Estimates for ideal, clean interfaces

Formula  Functional  Remark  Work of interfacial separation [J m-2]
Ta(100) (Im-3m) on Co2B(101) (I4/mcm)  ML-predicted r2SCAN+rVV10  -  5.18
LaRh(010) (Cmcm) on NaInS2(10-14) (R-3m)  ML-predicted r2SCAN+rVV10  this method failed a lab check: work of separation  1.34